compound  symmetry  system  method  remark  result
orthorhombic H30C37N4(010)  No. 29  -  ML-r2SCAN+rVV10  -  surface energy σ 0.11 J m-2
Au12In3Al  P4/mmm  -  ML-r2SCAN  -  formation enthalpy -0.13 eV/atom
Pa-3 zinc diselenide (110)/Fm-3m barium fluoride (110) interface, fit 3  -  -  ML-r2SCAN+rVV10 with HSE06 band edges  -  VBO (ZnSe2 − BaF2) 4.20 eV
rhombohedral AgInTe2  No. 166  neutral Ag-site vacancy, Ag-rich conditions  ML-r2SCAN+rVV10  -  defect formation enthalpy ΔHf 0.23 eV
La0.5Bi0.5InO3/barium stannate interface, (001) orientation, at the in-plane lattice constant of BaHf0.25Sn0.75O3  -  -  an ML model of a dielectric-dependent hybrid+SOC  this method failed a lab check  VBO (La0.5Bi0.5InO3 − BaSnO3) 1.19 eV
amorphous SiO2–Al2O3–Ta2O5 (66.7 mol% SiO2, 29.3 mol% Al2O3, 4 mol% Ta2O5)  -  -  ML-HSE06  a learned potential made the glass  predicted electronic gap counting tail states 5.46 eV
Al with La in solid solution (800 K)  -  -  ML-r2SCAN  -  free energy of solute segregation to grain boundaries -1.79 eV
GdZr6Nb2CuMo2N16  Cmcm  -  ML-r2SCAN  without LO-TO splitting  top zone-centre optical mode 796 cm⁻¹
Zn7Pt  Fm-3m  Zn and Pt on each other's sites, charge: 0  ML-r2SCAN  -  energy cost of swapping two nearby atoms 0.29 eV
orthorhombic BeCdSe2(100)  No. 31  from the bulk band edges  ML-r2SCAN+rVV10  -  ionisation energy 5.81 eV
In0.125Al0.3125Ga0.5625As/germanium interface, (110) orientation, at the in-plane lattice constant of Si0.75Ge0.25  -  -  ML-HSE06+SOC  this method failed a lab check  CBO (Ge − In0.125Al0.3125Ga0.5625As) -0.10 eV
In0.0625Ga0.9375As0.6875Sb0.3125/AlAs0.875Sb0.125 interface, (001) orientation, at the in-plane lattice constant of GaSb  -  -  ML-HSE06+SOC  this method failed a lab check  VBO (In0.0625Ga0.9375As0.6875Sb0.3125 − AlAs0.875Sb0.125) 0.53 eV
hexagonal Ga5TiO4  No. 194  -  ML-r2SCAN  -  incompressibility 108 GPa
Pmn21 silver thioarsenate (010) contacted by P6/mmm LaZn5(10-10)  -  -  ML-r2SCAN+rVV10 with HSE06 band edges  this method failed a lab check  n-type barrier height 0.45 eV
amorphous Si0.36Sc0.32Al0.26Ta0.06O1.42N0.21  -  -  ML-r2SCAN  a learned potential made the glass  predicted electronic gap counting tail states 3.46 eV
Ti4Ni2Ru  Fd-3m  Ni and Ti on each other's sites, charge: 0  ML-r2SCAN  -  energy cost of swapping two nearby atoms 1.07 eV